Output of a DFT surrogate for known or invented materials.

We ran ML-r2SCAN on TiNb3Al4Fe2Ir3Ru3 in F-43m and found that its plasma energy is 1.6 eV.